Surrogate-model predictions

Q: What does surrogate HSE06 give for an extra Cu atom between lattice sites directly beside the F_i defect in monoclinic HfO2?
A: The complex binding energy, Cu_i(+2) + F_i(0) → Cu_i–F_i(+2) is 0.57 eV.

Task: estimate the ML-predicted HSE06 result for the nearest-neighbour pair of F occupying one O site and the Li interstitial in HfZrO4 (space group Pc) (an ordered alloy).
Answer: association energy for F_O(+1) + Li_i(+1) → F_O–Li_i(+2) -0.13 eV

Task: estimate the surrogate HSE06 result for interstitial Ge diffusion in ZnS (space group F-43m) (zinc-blende, charge 0).
Answer: migration energy 0.8 eV

Task: estimate the surrogate r2SCAN result for mobile interstitial C in the -2 charge state in α-quartz SiO2.
Answer: migration barrier 2.04 eV

Q: What does ML-estimated HSE06 give for the Ge_Zn–V_Zn complex in charge state 0 in ZnO (wurtzite)?
A: The long-range migration barrier is 1.69 eV.

Task: estimate the ML-predicted r2SCAN result for Ar in interstitial configuration in charge state 0 in tetragonal ZrO2.
Answer: energy barrier for diffusion (excluding formation) 1.29 eV

Q: What does ML-predicted HSE06 give for a complex of As substituting for Sb and substitutional Ga on the Sb sublattice in zinc-blende GaSb (space group F-43m)?
A: The binding energy of the -1 complex is 0.1 eV.

Q: What does ML-HSE06 give for Cl at an interstitial site next to an extra F atom between lattice sites in diamond cubic Si?
A: The binding energy (positive if they attract) (between neutral defects) is 1.94 eV.

Task: estimate the ML-HSE06 result for a Sr_Ce substitution paired with an oxygen vacancy in fluorite CeO2.
Answer: neutral-state association energy 5.01 eV

Task: estimate the ML-estimated HSE06 result for the 1NN complex of the Ag-on-Ge substitution with the Ca-on-Ge substitution in rutile GeO2 (space group P42/mnm).
Answer: binding energy (positive if they attract) (Ag_Ge(0) + Ca_Ge(-1) → Ag_Ge–Ca_Ge(-1)) 1.27 eV

Q: What does ML-estimated HSE06 give for a single In atom replacing Sn with one Ti atom in place of a host Sn atom as its nearest neighbour in rutile SnO2 (remark: shallow levels aren't counted)?
A: The energy of the 0/-1 transition below the conduction band bottom is 1.95 eV.

Q: What does ML-HSE06 give for the Be_Al-Li_i complex in α-Al2O3 (space group R-3c) (remark: shallow levels aren't counted)?
A: The ε(+1/0) − E_V is 0.71 eV.

Q: What does ML-estimated HSE06 give for Sc substituting for Ti beside a Nb atom occupying a Ti site in anatase (TiO2)?
A: The binding energy for Nb_Ti(+1) + Sc_Ti(-1) → Nb_Ti–Sc_Ti(0) is 0.07 eV.

Q: What does ML-r2SCAN give for interstitial Sb carrying total charge -1 in ZnSe (space group F-43m) (zinc-blende)?
A: The migration barrier is 0.79 eV.

Q: What does estimated HSE06 give for the nearest-neighbour configuration of the F_Se substitutional defect and an empty Se lattice site in 2H-WSe2?
A: The binding energy for all-neutral constituents is 0.5 eV.

Q: What does ML-estimated DFT-HSE06 give for Zr on Ga's site next to interstitial vanadium (V, which isn't a vacancy) in zinc-blende GaP (space group F-43m)?
A: The E_bind (positive = bound) for Fermi energy at the conduction band edge is 0.9 eV.

Q: What does ML-r2SCAN give for Mn on the Y site paired with a Y vacancy, q = +1 in Y2O3 (space group Ia-3) (bixbyite)?
A: The migration energy is 2.74 eV.

Task: estimate the estimated HSE06 result for hafnium substituting for lanthanum paired with an extra, interstitial sodium atom in hexagonal La2O3.
Answer: binding energy (positive if they attract) (between neutral defects) 0.74 eV

Q: What does surrogate HSE06 give for Si on the C site paired with a N atom at an interstitial site in C (space group Fd-3m) (remark: shallow levels aren't counted)?
A: The location of ε(+1/0) above the valence band edge is 1.77 eV.

Task: estimate the estimated HSE06 result for Cd on Ga's site next to a vacancy of Ga in β-Ga2O3 (remark: shallow levels aren't counted).
Answer: transition level above valence band (-3/-4) 2.59 eV

Task: estimate the surrogate HSE06 result for Nb at a site normally held by Si as a nearest neighbour of Al substituting for Si in β-Si3N4 (space group P63/m).
Answer: pair binding energy (Al_Si(-1) + Nb_Si(0) → Al_Si–Nb_Si(-1)) 0.08 eV

Q: What does ML-HSE06 give for a complex of aluminum substituting for gallium and rhenium replacing a gallium atom in zinc-blende GaAs (space group F-43m) (remark: shallow levels aren't counted)?
A: The +2/+1 charge-state transition energy above the VBM is 0.21 eV.

Q: What does ML-estimated HSE06 give for substitutional Cd on the Si site directly beside the Ga-on-Hf substitution in hafnon, HfSiO4?
A: The complex binding energy, Cd_Si(+1) + Ga_Hf(0) → Cd_Si–Ga_Hf(+1) is 1.08 eV.

Q: What does ML-HSE06 give for a nearest-neighbor pair of an O_i interstitial and a Sc_Si substitution in 4H-SiC (remark: shallow levels aren't counted)?
A: The 0/-1 thermodynamic level (from VBM) is 1.07 eV.